Rough figures, taken from calculations and perturbed at random.

Approximate r²SCAN+rVV10 with HSE06 band edges | a hexagonal silicon nitride (10-10)/orthorhombic barium zinc fluoride (110) junction | band offset VBM(Si3N4) − VBM(BaZnF4) | 1.90 eV
Note on a double perovskite tricalcium tungstate (010)/orthorhombic bismuth metasilicate (110) junction: band offset VBM(Ca3WO6) − VBM(Bi2SiO5) with approximate r²SCAN+rVV10 with HSE06 band edges is about -1.34 eV.
Q: What is the approximate r²SCAN+rVV10 with HSE06 band edges band offset VBM(Nb2O5) − VBM(AlAs) for a monoclinic niobium pentoxide (001)/cubic aluminum arsenide (110) junction? A: -2.5 eV.
Based on approximate r²SCAN+rVV10 with HSE06 band edges, the band offset VBM(MgAl2O4) − VBM(GeO2) for a cubic magnesium aluminate (111)/trigonal germanium dioxide (10-10) junction is estimated at -0.15 eV.
What does approximate r²SCAN+rVV10 with HSE06 band edges give for the band offset VBM(BeS) − VBM(Ag2SiS3) of a cubic beryllium sulfide (100)/monoclinic Ag2SiS3(001) junction? 0.32 eV.
The approximate r²SCAN+rVV10 with HSE06 band edges prediction for the band offset VBM(Bi2Te3) − VBM(MoO3) of a rhombohedral bismuth telluride (0001)/orthorhombic molybdenum trioxide (100) junction is 2.71 eV.
